# Neural-network predictions for real and hypothetical materials (not simulated directly)

[ML-r²SCAN+rVV10 with HSE06 band edges] SiC2N4(110) (Pn-3m) with a RbLaSe2(10-14) (R-3m) overlayer: VBO (RbLaSe2 relative to SiC2N4) = 1.74 eV
[ML-r²SCAN+rVV10 with HSE06 band edges] Zn2SnO4(100) (Imma) [spinel (110)] with a SnSe(010) (Cmcm) overlayer: VBO (SnSe relative to Zn2SnO4) = 2.64 eV
[ML-r²SCAN+rVV10 with HSE06 band edges] BAs(110) (F-43m) with a Ca2Sn(100) (Pnma) overlayer: VBO (Ca2Sn relative to BAs) = 0.74 eV
[ML-r²SCAN+rVV10 with HSE06 band edges] CdGeAs2(101) (I-42d) with a SiC(110) (F-43m) overlayer: VBO (SiC relative to CdGeAs2) = -1.28 eV
[ML-r²SCAN+rVV10 with HSE06 band edges] RbMnF3(100) (Pm-3m) with a Rh2S3(100) (Pbcn) overlayer: VBO (Rh2S3 relative to RbMnF3) = 1.34 eV
[ML-r²SCAN+rVV10 with HSE06 band edges] ZnCr2O4(100) (Fd-3m) with an AlAs(110) (F-43m) overlayer: VBO (AlAs relative to ZnCr2O4) = 1.72 eV
[ML-r²SCAN+rVV10 with HSE06 band edges] LaOS(201) (Cmce) with a SrWO4(001) (I4_1/a) overlayer: VBO (SrWO4 relative to LaOS) = -3.56 eV
[ML-r²SCAN+rVV10 with HSE06 band edges] AgYTe2(100) (P-42_1m) with a BeSiN2(010) (Pna2_1) overlayer, coincidence cell 2: VBO (BeSiN2 relative to AgYTe2) = -2.57 eV
[ML-r²SCAN+rVV10 with HSE06 band edges] AlAs(100) (F-43m) with an OsP2(101) (Pnnm) overlayer, coincidence cell 2: VBO (OsP2 relative to AlAs) = 0.35 eV
[ML-r²SCAN+rVV10 with HSE06 band edges] CaO(100) (Fm-3m) with an InAs(110) (F-43m) overlayer, coincidence cell 2: VBO (InAs relative to CaO) = 1.67 eV
[ML-r²SCAN+rVV10 with HSE06 band edges] GeO2(100) (P4_2/mnm) with a GaP(110) (F-43m) overlayer: VBO (GaP relative to GeO2) = 2.92 eV
[ML-r²SCAN+rVV10 with HSE06 band edges] As2SO6(001) (P2_12_12) with a SiO2(001) (I-42d) overlayer: VBO (SiO2 relative to As2SO6) = -2.00 eV
[ML-r²SCAN+rVV10 with HSE06 band edges] ZnSe2(110) (Pa-3) with a Ca2SiO4(100) (Pnma) overlayer: VBO (Ca2SiO4 relative to ZnSe2) = -1.79 eV
[ML-r²SCAN+rVV10 with HSE06 band edges] Ca4Al6O13(100) (I-43m) with a La2SiO5(010) (P2_1/c) overlayer: VBO (La2SiO5 relative to Ca4Al6O13) = 0.34 eV
[ML-r²SCAN+rVV10 with HSE06 band edges] MoSe2(0001) (P6_3/mmc) with a CdF2(110) (Fm-3m) overlayer: VBO (CdF2 relative to MoSe2) = -3.29 eV
[ML-r²SCAN+rVV10 with HSE06 band edges] AcCl3(10-10) (P6_3/m) with a Mg4Nb2O9(0001) (P-3c1) overlayer: VBO (Mg4Nb2O9 relative to AcCl3) = 0.70 eV
[ML-r²SCAN+rVV10 with HSE06 band edges] B6P(10-11) (R-3m) with an AlInAs2(001) (P-4m2) [zincblende (100)] overlayer: VBO (AlInAs2 relative to B6P) = 0.87 eV
[ML-r²SCAN+rVV10 with HSE06 band edges] BaMg2Sb2(0001) (P-3m1) with a SrF2(110) (Fm-3m) overlayer: VBO (SrF2 relative to BaMg2Sb2) = -6.47 eV
[ML-r²SCAN+rVV10 with HSE06 band edges] BaMoO4(101) (I4_1/a) with a HfSe3(101) (P2_1/m) overlayer, coincidence cell 2: VBO (HfSe3 relative to BaMoO4) = 2.27 eV
[ML-r²SCAN+rVV10 with HSE06 band edges] KN3(001) (I4/mcm) with a GaSb(100) (F-43m) overlayer: VBO (GaSb relative to KN3) = 2.75 eV
[ML-r²SCAN+rVV10 with HSE06 band edges] BaTiF6(11-20) (R-3m) with a CdZnTe2(100) (P-4m2) [zincblende (110)] overlayer: VBO (CdZnTe2 relative to BaTiF6) = 5.42 eV
[ML-r²SCAN+rVV10 with HSE06 band edges] CaP(10-10) (P-62m) with a ZrS3(001) (P2_1/m) overlayer, coincidence cell 2: VBO (ZrS3 relative to CaP) = -1.36 eV
[ML-r²SCAN+rVV10 with HSE06 band edges] MgTe2(100) (Pa-3) with a Ba2ZnSb2(011) (Ibam) overlayer: VBO (Ba2ZnSb2 relative to MgTe2) = 0.92 eV
[ML-r²SCAN+rVV10 with HSE06 band edges] Si(110) (Fd-3m) with a SrTiO3(110) (Pm-3m) overlayer: VBO (SrTiO3 relative to Si) = -2.96 eV
[ML-r²SCAN+rVV10 with HSE06 band edges] SiC(110) (F-43m) with a Cs2PtC2(11-20) (P-3m1) overlayer: VBO (Cs2PtC2 relative to SiC) = 1.16 eV
[ML-r²SCAN+rVV10 with HSE06 band edges] ZnO(0001)A (P6_3mc) with a ZrSiO4(110) (I4_1/amd) overlayer: VBO (ZrSiO4 relative to ZnO) = -1.45 eV
[ML-r²SCAN+rVV10 with HSE06 band edges] ScAl3C3(0001) (P6_3/mmc) with an AlF3(10-14) (R-3c) overlayer: VBO (AlF3 relative to ScAl3C3) = -7.25 eV
[ML-r²SCAN+rVV10 with HSE06 band edges] Fm-3m CsH(100) on P-4m2 AlGaAs2(112) [zincblende (110)]: VBO (CsH relative to AlGaAs2) = 0.93 eV
[ML-r²SCAN+rVV10 with HSE06 band edges] Pnma SnSe(100) on P212121 BaSiO3(001): VBO (SnSe relative to BaSiO3) = 3.08 eV
[ML-r²SCAN+rVV10 with HSE06 band edges] BaHI(001) (P4/nmm) with a Na2O(111) (Fm-3m) overlayer: VBO (Na2O relative to BaHI) = 2.03 eV
[ML-r²SCAN+rVV10 with HSE06 band edges] NaMgAs(001) (P4/nmm) with a CdSe(110) (F-43m) overlayer: VBO (CdSe relative to NaMgAs) = -1.09 eV
[ML-r²SCAN+rVV10 with HSE06 band edges] P4/nmm BiOI(001) on I4/mmm CaO2(001): VBO (BiOI relative to CaO2) = -0.49 eV